Estimated by a model fitted to DFT

Pnma Ca2Sn(001) on P63/mmc MnTe(10-12) by estimated r2SCAN+rVV10 => work of separation W_sep 1.16 J/m^2
L12 HfIr₃(100) on orthorhombic InGaN₂(010) [wurtzite (10-10)] by estimated r2SCAN+rVV10 (remark: this method failed a lab check: work of separation) => work of separation W_sep 3.11 J/m^2
P-6m2 MoC(10-10) on I4/mcm KN3(112) by estimated r2SCAN+rVV10 (remark: this method failed a lab check: work of separation) => work of separation W_sep 0.79 J/m^2
tetragonal Nb₅Te₄(100) on cubic Cs₂GeF₆(110) by estimated r2SCAN+rVV10 (remark: this method failed a lab check: work of separation) => work of separation W_sep 0.19 J/m^2
CrB-type NiB(110) on cubic ZnSe(100) by estimated r2SCAN+rVV10 (remark: this method failed a lab check: work of separation) => work of separation W_sep 1.42 J/m^2
W(110) on PtCoO2(01−12) (delafossite structure) by estimated r2SCAN+rVV10 (remark: this method has passed no lab check, and failed one on pairs that react) => work of separation W_sep 3.97 J/m^2
cubic Nb₃Ge(111) on hexagonal Cr₂AlC(0001) by estimated r2SCAN+rVV10 => work of separation W_sep 4.32 J/m^2
L12 NbRh₃(100) on hexagonal Hf₂S(0001) by estimated r2SCAN+rVV10 => work of separation W_sep 5.39 J/m^2
cubic V₃Ge(100) on tetragonal PdHg(101) by estimated r2SCAN+rVV10 => work of separation W_sep 2.6 J/m^2
hexagonal ScAl₃C₃(0001) on cubic Li₂S(111) by estimated r2SCAN+rVV10 => work of separation W_sep 1.77 J/m^2
cubic Ir(100) on hexagonal Sr(101̄0) by estimated r2SCAN+rVV10 => work of separation W_sep 3.26 J/m^2
CoAl(110) coating on Ta-terminated TaB₂(0001) by estimated r2SCAN+rVV10 (remark: this method has passed no lab check, and failed one on pairs that react) => work of separation W_sep 4.95 J/m^2
rhombohedral Ni₃Se₂(101̄1) on cubic TiC(100) by estimated r2SCAN+rVV10 => work of separation W_sep 1.62 J/m^2
Fm-3m Ir(111) on P3221 SiO2(10-11) by estimated r2SCAN+rVV10 (remark: this method failed a lab check: work of separation) => work of separation W_sep 2.34 J/m^2
cubic LuMg(110) on bcc Ta(110) by estimated r2SCAN+rVV10 => work of separation W_sep 3.15 J/m^2
trigonal Ti₃O(0001) on monoclinic Co₂Al₉(001) by estimated r2SCAN+rVV10 => work of separation W_sep 4.11 J/m^2
hexagonal AlB₂(101̄1) on rhombohedral CaMgC₂O₆(213̄4) by estimated r2SCAN+rVV10 (remark: this method failed a lab check: work of separation) => work of separation W_sep 0.67 J/m^2
tetragonal TiAlN₂(110) [rock salt (100)] on hexagonal LiPd(0001) by estimated r2SCAN+rVV10 => work of separation W_sep 2.39 J/m^2
Sr(001) coating on CaZrO₃(001) by estimated r2SCAN+rVV10 (remark: this method failed a lab check: a work of adhesion's change between two substrates) => work of separation W_sep 0.77 J/m^2
hexagonal Ho(101̄0) on orthorhombic RuP₂(010) by estimated r2SCAN+rVV10 (remark: this method failed a lab check: work of separation) => work of separation W_sep 3.49 J/m^2
D022 NbGa₃(001) on orthorhombic ZnGeN₂(100) by estimated r2SCAN+rVV10 (remark: this method failed a lab check: work of separation) => work of separation W_sep 2.25 J/m^2
hexagonal LaSeF(101̄2) on tetragonal BaTiO₃(110) by estimated r2SCAN+rVV10 => work of separation W_sep 1.49 J/m^2
CuPd(110) coating on MgCO₃(101̄4) by estimated r2SCAN+rVV10 (remark: this method failed a lab check: a work of adhesion's change between two substrates) => work of separation W_sep 0.59 J/m^2
tetragonal TaO₂(110) on tetragonal Nb₅Se₄(110) by estimated r2SCAN+rVV10 => work of separation W_sep 0.86 J/m^2